{"compound": "Fe", "space_group": "P63/mmc", "system": "dilute Si solute", "method": "ML-r²SCAN", "heat of solution from its element [eV]": -0.98}
{"compound": "Hg0.0625Mg0.9375Se/In0.6875Ga0.3125As heterojunction, pseudomorphic on GaSb(001)", "method": "ML-HSE06+SOC", "remark": "this method failed a lab check", "hole barrier from the first layer into the second [eV]": -1.52}
{"compound": "O6RbS2Y", "space_group": "#205", "method": "ML-r²SCAN", "remark": "without LO-TO splitting", "top optical phonon [cm⁻¹]": 1078}
{"compound": "Ge14H32N2O8P2", "space_group": "#2", "method": "ML-r2SCAN+rVV10", "mean electron mass [electron masses]": 1.45}
{"compound": "intermetallic PtBe4Al", "space_group": "#187", "system": "Pt vacancy diffusion, path: the easiest", "method": "ML-r2SCAN on a learned potential's paths", "migration barrier [eV]": 2.76}
{"compound": "cesium cadmium tin telluride (Cs6Cd2Sn6Te11)", "space_group": "#1", "method": "ML-r2SCAN+rVV10", "energy of formation [eV per atom]": -0.71}
{"compound": "Ba4Br6O", "space_group": "#186", "method": "ML-HSE06", "estimated band gap [eV]": 5.49}
{"compound": "lithium manganese antimonide (Li3Mn3Sb2)", "space_group": "#8", "method": "ML-r²SCAN", "shear modulus [GPa]": 28.3}
{"compound": "intermetallic Y2Cu3AgAl4", "space_group": "#115", "method": "ML-r²SCAN", "shear modulus [GPa]": 43.9}
{"compound": "Na2SrP2S6·8H2O", "space_group": "#15", "method": "ML-HSE06", "estimated band gap [eV]": 4.51}
{"compound": "Al2Mg3O12Si3", "space_group": "#230", "method": "ML-r²SCAN", "static permittivity": 13.5}
{"compound": "titanium oxide (TiO2)", "space_group": "#136", "system": "H_i", "method": "ML-HSE06", "remark": "further charges may be stable", "transition level above valence band (+1/0) [eV]": 3.25}